Estimates, from a fitted model

Columns: ML-estimated Debye θ [K]; ML-estimated heat conductivity [W/(cm K)]; ML-estimated modulus of rigidity [GPa]; ML-estimated energy of formation [eV/atom]
SrAs₃Au₅ = 155, 0.128, 18.6, -0.29
HoMnO2 = 363, 0.0467, 58, -2.9
RuAu₂ = 237, 0.423, 56, 0.22
Zn₆Fe₁₆As₇ = 317, 0.051, 48.0, -0.16
LaNiRu₂ = 204, 0.115, 35.7, -0.16
Be4MoPt = 526, 0.220, 119, -0.44
Im3̄ CaOs₄Sn₁₂ = 258, 0.052, 46.6, -0.14
Sm₁₁Co₄In₉ = 231, 0.0278, 31.9, -0.51